crystal; functional; remark; gate threshold voltage shift [V]
a-SiO2/a-HfO2 heterostructure with a ternary oxide interlayer of 50 cation% Gd and 50 cation% Y at a cation sheet density of 3.6×10¹⁴ cm⁻²; ML-r2SCAN; "a learned potential made the glass; this method failed a lab check; the HfO2 is largely crystalline"; -0.43
amorphous SiO2/HfO2 with a mixed-oxide dipole layer (75% Ta, 25% Zr); ML-r2SCAN; "a learned potential made the glass; this method failed a lab check; the HfO2 is largely crystalline"; -0.16
amorphous SiO2/HfO2 with a mixed-oxide dipole layer (75% Ge, 25% Ga); ML-r2SCAN; "a learned potential made the glass; this method failed a lab check; the HfO2 is largely crystalline"; -0.01
a-SiO2/a-HfO2 heterostructure with a ternary oxide interlayer of 50 cation% Ac and 50 cation% Ca at a cation sheet density of 3.6×10¹⁴ cm⁻²; ML-r2SCAN; "a learned potential made the glass; this method failed a lab check; the HfO2 is largely crystalline"; -0.77
amorphous SiO2/HfO2 with a mixed-oxide dipole layer (50% Dy, 50% Y); ML-r2SCAN; "a learned potential made the glass; this method failed a lab check; the HfO2 is largely crystalline"; -0.39
amorphous SiO2/HfO2 with a mixed-oxide dipole layer (75% Ho, 25% In); ML-r2SCAN; "a learned potential made the glass; this method failed a lab check; the HfO2 is largely crystalline"; -0.28
amorphous SiO2/HfO2 with a mixed-oxide dipole layer (50% Ca, 50% U); ML-r2SCAN; "a learned potential made the glass; this method failed a lab check; the HfO2 is largely crystalline"; -0.38
a-SiO2/a-HfO2 heterostructure with a ternary oxide interlayer of 50 cation% Ce and 50 cation% Nb at a cation sheet density of 10.9×10¹⁴ cm⁻²; ML-r2SCAN; "a learned potential made the glass; this method failed a lab check; the HfO2 is largely crystalline"; -0.44